Surrogate-model predictions

At the estimated hybrid DFT (HSE06) level, a defect pair of the vanadium interstitial and S incorporated on the N sublattice in hexagonal gallium nitride (remark: shallow levels aren't counted) shows an ε(1+/0) − Ev of 3.13 eV.
According to ML-hybrid DFT (HSE06), a defect pair of a Cu interstitial defect and vanadium replacing Si in 4H-silicon carbide (remark: shallow levels aren't counted) has a transition level above valence band (+1/0) of 1.38 eV.
According to estimated HSE06, one Si atom in place of a host O atom with the P_O substitutional defect as its nearest neighbour in β-Ga2O3 (remark: shallow levels aren't counted) has a thermodynamic +7/+5 level above the valence band of 0.87 eV.
According to estimated HSE06, the Li_Zr-N_O pair in monoclinic ZrO2 (P21/c) (remark: shallow levels aren't counted) has a +2/+1 level relative to the VBM of 1.68 eV.
According to ML-HSE06, La on Al's site next to a vacancy of Al in wurtzite AlN (P63mc) (remark: shallow levels aren't counted) has a transition level above valence band (0/-1) of 1.99 eV.
According to surrogate HSE06, interstitial H immediately neighbouring Zr substituting for Hf in monoclinic HfO2 (P21/c) (remark: shallow levels aren't counted) has a transition level above valence band (+1/-1) of 4 eV.
According to ML-HSE06, Li at a site normally held by Al and Y on the Al sublattice side by side in α-Al2O3 (R-3c) (remark: shallow levels aren't counted) has a 0/-1 charge-state transition energy above the VBM of 1.4 eV.
At the estimated HSE06 level, the Sb_Si-Sn_Si complex in α-quartz SiO2 (remark: shallow levels aren't counted) shows a location of ε(+1/-1) above the valence band edge of 4.47 eV.